Estimates, from a fitted model

Nominal ML-estimated bandgap of Cd₀.₄₅Cu₀.₅₅O: 1.55 eV

Nominal ML-estimated elastic constant C12 of Cd₀.₉Pd₀.₁: 62 GPa

Nominal ML-estimated bandgap of Gd2.4Y0.6Ni2O7: 2.31 eV

Nominal ML-estimated modulus of elasticity of Pt₃Se₂: 140 GPa

Nominal ML-estimated characteristic Debye temperature of AsRhY: 252 K

Nominal ML-estimated characteristic Debye temperature of FeGePd₅: 291 K

Nominal ML-estimated highest phonon frequency ω_max of LaB13C2: 1539 cm^-1

Nominal ML-estimated bandgap of Nb2Ga3AgS10: 1.81 eV

Nominal ML-estimated bandgap of Ag₂S₄Zn₃: 2.55 eV

Nominal ML-estimated specific resistance of Fm3̄m DyInNi₂: 13.1 μΩ-cm

Nominal ML-estimated Vickers hardness of Ni₂SnSr: 3.0 GPa

Nominal ML-estimated lattice constant a of C₃CoLi₉N₆ (R3̄): 9.08 ångströms